Machine-learning estimates for materials that may not exist:

We ran ML-r²SCAN on rhombohedral NaSr3RhO6 in No. 167 and found that its hole mass (in the ab plane) is 5 m_e.
We ran ML-r²SCAN on V15P3N5 in Cmcm and found that its colour CIELAB (L*) is 81.
When tetragonal KRbO in No. 139 is calculated with ML-r²SCAN, the electronic polarisability is 6.2 Å³ per formula unit.
We ran ML-r²SCAN+U and HSE06 on KRbMnGe4O10 in P-1 and found that its highest polar longitudinal frequency is 929 cm-1.
We ran ML-r²SCAN on Rh2Si3Bi in P-3m1 and found that its Debye temperature is 257 K.
We ran ML-r²SCAN on monoclinic YGa3 in No. 12 and found that its elastic constant (C66) is 58 GPa.
We ran ML-r²SCAN+rVV10, against HSE06's band edges on H in an interstitial position (H_i) in orthorhombic Fr3NaPt2Sb4 in No. 38 and found that its defect's deepest level, from the nearer band edge is 0.36 eV.
We ran ML-HSE06 + spin-orbit coupling on the interface of In0.25Al0.75P with Al0.625Ga0.375As (substrate: GaAs(001)) and found that its estimated first layer's gap is 2.1 eV.